Machine-learning estimates, not calculations

{"formula": "monoclinic hafnium dioxide", "case": "defect pair of the O vacancy and an interstitial Li atom (V_{O}–Li_{i})", "xc": "estimated HSE06", "E_b for V_{O}^{-} + Li_{i}^{+} → (V_{O}–Li_{i})^{0} (isolated defects minus complex) [eV]": 1.24}